Sc2Cu2Mn3 (space group R3m), (01-18) surface by ML-r2SCAN -> E_vac − EF 3.68 eV
orthorhombic Ca2Ge(001) on InSe(0001) [P63/mmc] by ML-r2SCAN+rVV10 (remark: this method failed a lab check) -> ideal work of separation 0.68 J m-2
Zr3Ti17Cd2N9 (zirconium titanium cadmium nitride) (space group No. 139) by ML-r2SCAN -> shear modulus 95 GPa
ZnCdSe (Zn content 18.75%)/InP (substrate: InP(001)) by ML-HSE06 + spin-orbit coupling (remark: this method failed a lab check) -> valence band discontinuity ΔEv (positive if higher in the first layer) -0.28 eV